- RhPSe (P213, No. 198), Se-site vacancy: ML-DD-RSH-CAM (remark: further charges may be stable) E(+/0) - E_VBM 0.69 eV
- ZrBi2O5 (P-1, No. 2), Dy substitutional on Zr: ML-HSE06 (remark: further charges may be stable; 4f levels left out) E(+/0) - E_VBM 0.27 eV
- Sr3SiO (Pnma, No. 62), Ho substitutional on Sr: ML-r²SCAN+rVV10 with HSE06 band edges (remark: further charges may be stable; 4f levels left out) E(+/0) - E_VBM 0.70 eV
- Ga2SbP (P-4m2, No. 115), Sb self-interstitial: ML-HSE06 (remark: further charges may be stable) E(+/0) - E_VBM 0.39 eV
- SiO2 (Pm), O vacancy: ML-DD-RSH-CAM (remark: further charges may be stable) E(+/0) - E_VBM 4.29 eV
- aluminum arsenide (F-43m, No. 216), S substitutional on As: ML-HSE06 (remark: further charges may be stable) E(+/0) - E_VBM 2.03 eV
- Zn2B2O5 (P-1, No. 2), Cl substitutional on O: ML-HSE06 (remark: further charges may be stable) E(+/0) - E_VBM 4.62 eV
- TlBaPS4 (P21/m, No. 11), S self-interstitial: ML-r²SCAN with HSE06 band edges (remark: further charges may be stable) E(+/0) - E_VBM 0.57 eV